Surrogate-model predictions

formula  theory  remark  interfacial work of separation [J/m^2]
trigonal Ni2In3(01-11) with a hexagonal Ti2AlN(0001) overlayer  surrogate r2SCAN+rVV10  -  3.3
cubic GaSb(110) with a hexagonal Cd(10-11) overlayer  surrogate r2SCAN+rVV10  this method failed a lab check: work of separation  1
cubic TbHg(110) with a cubic YH2(110) overlayer  surrogate r2SCAN+rVV10  -  2.1
Pm-3m SrHg(110) on P213 RuSi(110)  surrogate r2SCAN+rVV10  this method failed a lab check: work of separation  2.2
tetragonal Sr3SiO5(110) with an orthorhombic Mo2C(010) overlayer  surrogate r2SCAN+rVV10  this method failed a lab check: work of separation  1.8
hexagonal ZnO(0001)A with a hexagonal ScB2(0001) overlayer  surrogate r2SCAN+rVV10  this method failed a lab check: work of separation  5.1
orthorhombic Ag5SbS4(010) with a tetragonal PbTiO3(100) overlayer  surrogate r2SCAN+rVV10  -  0.6
tetragonal Zr3Te(110) with a rhombohedral NiS(02-21) overlayer  surrogate r2SCAN+rVV10  -  4.5
Rh(001) on TaN-ended TaN(0001) (ε-TaN structure)  surrogate r2SCAN+rVV10  this method has passed no lab check, and failed one on pairs that react  3.3
tetragonal WB(001) with an orthorhombic Mo2C(111) overlayer  surrogate r2SCAN+rVV10  -  4.1
GaSe(0001) (P63/mmc) with a cubic Ir(111) overlayer  surrogate r2SCAN+rVV10  this method failed a lab check: work of separation  1
cubic LiCl(100) with a cubic K3AuO(100) overlayer  surrogate r2SCAN+rVV10  -  0.3